Learned estimates of DFT results (not calculations)

crystal	functional	remark	ΔEv (film relative to the substrate) [eV]
KNdS₂(101̄4)/ScPtSb(110) heterojunction, coincidence cell 2	ML-r2SCAN+rVV10 with HSE06 band edges	4f levels left out	-2.63
I-42d CuAlS2(101) on F-43m BN(110)	ML-r2SCAN+rVV10 with HSE06 band edges	-	1.82
CdZnTe₂(100) [zincblende (110)]/silicon(110) heterojunction, coincidence cell 3	ML-r2SCAN+rVV10 with HSE06 band edges	-	-0.49
strontium yttrium oxide (100)/hexagonal cadmium sulfide (0001)A heterojunction	ML-r2SCAN+rVV10 with HSE06 band edges	-	-0.59
zinc gallate (110)/silver aluminum telluride (101) heterojunction	ML-r2SCAN+rVV10 with HSE06 band edges	-	-3.11
Bi₂MoO₆(100)/copper indium diselenide (101) heterojunction	ML-r2SCAN+rVV10 with HSE06 band edges	-	-2.40
ScPdSb(110)/osmium diantimonide (110) heterojunction	ML-r2SCAN+rVV10 with HSE06 band edges	-	0.95
Pnma GdAlO3(001) on P4mm BaTiO3(110)	ML-r2SCAN+rVV10 with HSE06 band edges	4f levels left out	0.04
Na₂PtO₂(001)/Ag₂SiS₃(001) heterojunction	ML-r2SCAN+rVV10 with HSE06 band edges	-	1.41
zinc metagermanate (0001)/arsenic trisulfide (010) heterojunction	ML-r2SCAN+rVV10 with HSE06 band edges	-	-0.74
Fm-3m PbTe(100) on P63/mmc MoSe2(0001)	ML-r2SCAN+rVV10 with HSE06 band edges	-	0.52
P4mm BaTiO3(110) on Cc Cu2GeSe3(010)	ML-r2SCAN+rVV10 with HSE06 band edges	-	-3.04
silica(100) (I4̄2d)/copper aluminum ditelluride (001) heterojunction	ML-r2SCAN+rVV10 with HSE06 band edges	-	-4.38
lithium sulfide (111)/silica(110) (I4̄2d) heterojunction	ML-r2SCAN+rVV10 with HSE06 band edges	-	3.24
potassium hexafluorosilicate (111)/rhombohedral alumina(011̄2) heterojunction, coincidence cell 2	ML-r2SCAN+rVV10 with HSE06 band edges	-	-3.48
indium arsenide (110)/indium monoselenide (0001) (P6₃/mmc) heterojunction	ML-r2SCAN+rVV10 with HSE06 band edges	-	0.65
copper gallium diselenide (110)/KTbS₂(101̄1) heterojunction	ML-r2SCAN+rVV10 with HSE06 band edges	4f levels left out	0.96
molybdenum trioxide (100)/ScPdSb(110) heterojunction	ML-r2SCAN+rVV10 with HSE06 band edges	-	-3.08
lead sulfide (100)/indium monoselenide (0001) (P6₃/mmc) heterojunction	ML-r2SCAN+rVV10 with HSE06 band edges	-	1.23
P-3m1 TiS2(0001) on Pnma Sn2S3(001)	ML-r2SCAN+rVV10 with HSE06 band edges	-	-0.09
P42/nmc ZrO2(001) on Cmcm Ta3N5(110)	ML-r2SCAN+rVV10 with HSE06 band edges	-	-2.44
Pnma LaScO3(001) on Cm AlGa3N4(010) [wurtzite (11-20)]	ML-r2SCAN+rVV10 with HSE06 band edges	-	-1.48
InSbS₃(001)/boron sulfide (011̄1) (P3₁21) heterojunction	ML-r2SCAN+rVV10 with HSE06 band edges	-	0.05
nickel chloride (0001)/Ca₃VN₃(100) heterojunction	ML-r2SCAN+rVV10 with HSE06 band edges	-	-2.51
calcium oxide (100)/tin disulfide (0001) heterojunction	ML-r2SCAN+rVV10 with HSE06 band edges	-	1.22
lead selenide (110)/magnesium silicide (110) heterojunction	ML-r2SCAN+rVV10 with HSE06 band edges	-	-0.49
magnesium bromide (0001)/Ca₄As₂O(001) heterojunction	ML-r2SCAN+rVV10 with HSE06 band edges	-	-4.24
KErS₂(101̄4)/Ga₂AsP(100) [zincblende (110)] heterojunction	ML-r2SCAN+rVV10 with HSE06 band edges	4f levels left out	-1.40
sodium tetrafluoroaluminate (010)/sodium selenide (111) heterojunction	ML-r2SCAN+rVV10 with HSE06 band edges	-	-5.48
magnesium metavanadate (101̄)/scandium niobate (010) heterojunction	ML-r2SCAN+rVV10 with HSE06 band edges	-	-0.16
cubic gallium nitride (111)A/lead sesquioxide (101̄) heterojunction	ML-r2SCAN+rVV10 with HSE06 band edges	-	-0.13
BaAgSb(112̄0)/arsenic pentoxide (101) heterojunction	ML-r2SCAN+rVV10 with HSE06 band edges	-	3.65